A fitted model's guesses (not calculations)

compound, symmetry, theory, ρ(300 K) [μΩ-cm]
Dy6Zn3Bi7, P-6, ML-DFT-r2SCAN, 65
Mn3B2, P-31m, ML-DFT-PBEsol, 49
Zr3NbSe8, R-3m, ML-PBEsol+SOC, 98
GaTi2As3, P-3m1, ML-DFT-r2SCAN, 59